Task: estimate the ML-r2SCAN+rVV10 result for In14Bi3Te14S12 (Cmc21).
Answer: conduction-band effective mass 2.31 m_e

Q: What does ML-r2SCAN+rVV10 give for RhTe6I3 (R-3c)?
A: The conduction-band effective mass is 0.46 m_e.

Task: estimate the ML-r2SCAN+rVV10 result for Cs2InScSe4 (C2).
Answer: conduction-band effective mass 1.13 m_e

Task: estimate the ML-r2SCAN+rVV10 result for C16H38I2Nb4O2 (P-1).
Answer: conduction-band effective mass 17.8 m_e

Task: estimate the ML-r2SCAN+rVV10 result for CsKPdS2 (Imm2).
Answer: conduction-band effective mass 1.01 m_e

Task: estimate the ML-r2SCAN+rVV10 result for BaMnTe2 (Pnma).
Answer: conduction-band effective mass 0.65 m_e

Task: estimate the ML-r2SCAN meta-GGA result for Ba2ZnPoO6 (P21).
Answer: conduction-band effective mass 0.33 m_e

Task: estimate the ML-r2SCAN+U result for SrCaNiF6 (C2/c).
Answer: conduction-band effective mass 35 m_e

Task: estimate the ML-r2SCAN+U result for SrZnNiO3 (P21/m).
Answer: conduction-band effective mass 0.55 m_e

Task: estimate the ML-r2SCAN meta-GGA result for MgZn4InGaO8 (R3m).
Answer: conduction-band effective mass 0.261 m_e

Q: What does ML-r2SCAN+rVV10 give for PO3H (P21/m)?
A: The conduction-band effective mass is 0.57 m_e.

Task: estimate the ML-r2SCAN+U result for Sc2MgO4 (P4122).
Answer: conduction-band effective mass 1.50 m_e

Task: estimate the ML-r2SCAN+rVV10 result for CaCeAsSe (R3m).
Answer: conduction-band effective mass 1.41 m_e

Q: What does ML-r2SCAN+rVV10 give for Fe(C3H6O)2(SCP)2 (P-1)?
A: The conduction-band effective mass is 9.8 m_e.

Q: What does ML-HSE06 with spin-orbit coupling where it matters, over all directions give for Tl3SbS6 (P21/m)?
A: The conduction-band effective mass is 0.49 m_e.

Task: estimate the ML-r2SCAN meta-GGA result for CsSb (P212121).
Answer: conduction-band effective mass 0.61 m_e

Q: What does ML-r2SCAN meta-GGA give for KTlNiF4 (I4mm)?
A: The conduction-band effective mass is 1.13 m_e.

Q: What does ML-r2SCAN+rVV10 give for Zn5Ga2H4Cl12 (P2)?
A: The conduction-band effective mass is 0.60 m_e.

Q: What does ML-r2SCAN+U give for MnZrF6 (C2/m)?
A: The conduction-band effective mass is 4.2 m_e.

Q: What does ML-r2SCAN meta-GGA give for K4SiSn2Ge2O12 (Pm)?
A: The conduction-band effective mass is 0.43 m_e.

Task: estimate the ML-r2SCAN+rVV10 result for BaTiCl6 (C2/c).
Answer: conduction-band effective mass 5.1 m_e

Task: estimate the ML-r2SCAN meta-GGA result for Ac6Y2ZrO14 (R-3).
Answer: conduction-band effective mass 0.51 m_e

Q: What does ML-r2SCAN+rVV10 give for beta-NpBr3?
A: The conduction-band effective mass is 13.9 m_e.

Q: What does ML-r2SCAN+rVV10 give for Cs7O2Br3 (I4/mmm)?
A: The conduction-band effective mass is 0.41 m_e.